These calculated values have been blurred a little, so none is exact.

Using approximate HSE06 hybrid DFT, we find that the migration barrier (in all three dimensions) for diffusion of interstitial Zn in bixbyite scandia (q = +2) is about 0.75 eV.
For the transition level above valence band (+1/0) for Cu on Zn's site next to F on O's site in wurtzite ZnO (P63mc), the approximate PBE0 value is 2.50 eV.
The short answer is that the approximate r2SCAN meta-GGA partition energy (inside Si0.5Ge0.5 less inside Ge) for the Si₀.₅Ge₀.₅/Ge(001) interface containing Li interstitials (1.55×10¹⁴ atoms/cm²) (remark: the alloy is an ordered stand-in) is 0.0 eV.
Going by approximate PBE0, the binding energy (positive if they attract) (Fe_Ga(0) + Sn_Ga(+1) → Fe_Ga–Sn_Ga(+1)) for the Fe-Sn pair (FeGa–SnGa) in β-gallium(III) oxide should be about -0.4 eV.
Approximate r2SCAN+rVV10 with HSE06 band edges | the rhombohedral RbErS₂(0001)/tetragonal SrMoO₄(112) heterojunction (remark: 4f levels left out) | conduction offset (film less substrate) | 2.48 eV
We report the approximate HSE06 hybrid DFT binding energy (positive if they attract) (between neutral defects) for the As-Ge pair (AsC–GeC) in diamond (carbon) as -1.8 eV.
With approximate r2SCAN+rVV10 (VASP, on a learned potential's structure, mesh ang: 32), the segregation energy per defect for a Σ5 twist (100) grain boundary in Cu with S in hole 2 and S in hole 3 and C for its roomy atom and its tight atom taken out is -0.45 eV.
Estimated transition level above valence band (0/-1) for the Y-Zr pair (YHf–ZrHf) in hafnia (HfO₂) (No. 29) (approximate HSE06 hybrid DFT): 0.37 eV.
For the hole barrier for a cubic MgPd(110)/tetragonal Si₃Ge(112) [diamond structure (110)] Schottky contact (remark: this method failed a lab check: a barrier's change between two metals on one substrate), the approximate r2SCAN+rVV10 with HSE06 band edges value is about -0.04 eV.
In approximate HSE06 hybrid DFT, the transition level above valence band (0/-1) associated with substitutional N on the O site (NO) in hafnium silicate (HfSiO₄) (No. 141) is about 2.74 eV.
For Ge on Al's site next to interstitial N in wurtzite AlN (P63mc), approximate HSE06 hybrid DFT gives the binding energy (positive if they attract) (Ge_Al(+1) + N_i(-1) → Ge_Al–N_i(0)) as 0.54 eV.
For a system consisting of the Ga-Si pair (GaZr–SiZr) in monoclinic zirconium dioxide (No. 14), the approximate PBE0 transition level above valence band (0/-1) is about 1.32 eV.
Method: approximate r2SCAN meta-GGA; property: top of the highest hop in which the guest moves; structure: vacancy-mediated Mo diffusion on the Ag sublattice in fcc silver; value: 0.4 eV.
Evaluating the binding energy (positive if they attract) (between neutral defects) for I on Te's site next to a vacancy of Cd in zinc-blende CdTe (F-43m) with approximate HSE06 hybrid DFT gives about 1.0 eV.
